YSc2Zr2 (P4/mbm) / ML-r2SCAN / resistivity times mean free path along best axis 14.8 ×10⁻¹⁶ Ω m²
V12Rh3Ti (#47) / ML-r2SCAN / resistivity times mean free path along best axis 13.5 ×10⁻¹⁶ Ω m²
Sr7Ca3Zn6Pt4Au4 (P4/mmm) / ML-r2SCAN / resistivity times mean free path along best axis 20.6 ×10⁻¹⁶ Ω m²
HoTaAl5Ga2Rh8 (#99) / ML-r2SCAN / resistivity times mean free path along best axis 16.6 ×10⁻¹⁶ Ω m²